Estimates for ideal, clean interfaces

formula, method, remark, ideal work of separation [J/m2]
Ti5Se4(110) on an Au(100) substrate, estimated r2SCAN+rVV10, -, 1.45
Pd(001) deposited on Ga-ended Ti2GaC(0001), estimated r2SCAN+rVV10, "this method has passed no lab check, and failed one on pairs that react", 4.58
CuAlS2(110) on a Cu2O(110) substrate, estimated r2SCAN+rVV10, -, 1.41
TiN(100) on a V3Si(110) substrate, estimated r2SCAN+rVV10, -, 3.63
Pt(111) on a LaPb3(111) substrate, estimated r2SCAN+rVV10, -, 2.99
ZnIn2Se4(100) on a HfGeTe4(010) substrate, estimated r2SCAN+rVV10, -, 0.17
ZnO(10-10) on a Ba2OTe(001) substrate, estimated r2SCAN+rVV10, -, 1.15
I4/mmm SrGa4(112) on I-4 ZnIn2Te4(100), estimated r2SCAN+rVV10, this method failed a lab check: work of separation, 0.76
P63/mmc Pm(0001) on P63mc GaN(0001)A, estimated r2SCAN+rVV10, this method failed a lab check: work of separation, 3.82
F-43m Li2AgSb(110) on Fm-3m ScN(100), estimated r2SCAN+rVV10, -, 0.72
WSe2(0001) on a Ca2Ge(100) substrate, estimated r2SCAN+rVV10, -, 0.65
AuSn4(010) on a PmPo(100) substrate, estimated r2SCAN+rVV10, -, 1.14
hexagonal CdS(11-20) on a KI(110) substrate, estimated r2SCAN+rVV10, -, 0.3
Cmc21 MoP2(010) on P63/mmc Pt2Si3(0001), estimated r2SCAN+rVV10, -, 1.65
I-42d CuInTe2(001) on Fm-3m SnTe(100), estimated r2SCAN+rVV10, -, 0.5
Ti5Si3(10-10) on a Cu(100) substrate, estimated r2SCAN+rVV10, -, 3.87
P2/c LuTaO4(010) on Fd-3m Si(100), estimated r2SCAN+rVV10, -, 0.89
R-3m KLaO2(10-14) on F-43m BN(110), estimated r2SCAN+rVV10, -, 1.36
Ca(110) on an Ag2SiS3(001) substrate, estimated r2SCAN+rVV10, this method failed a lab check: work of separation, 1.9
VTc(111) on a SrF2(111) substrate, estimated r2SCAN+rVV10, this method failed a lab check: work of separation, 1.73
P4/nmm ZrSiSe(001) on Fd-3m LaNi2(110), estimated r2SCAN+rVV10, -, 1.43
LaS(100) on a FePt(001) substrate, estimated r2SCAN+rVV10, -, 1.79
AgAlS2(110) on a LaAsTe(001) substrate, estimated r2SCAN+rVV10, -, 0.77
Fe3O4(111) on a TaN(10-10) [P-62m] substrate, estimated r2SCAN+rVV10, -, 4.32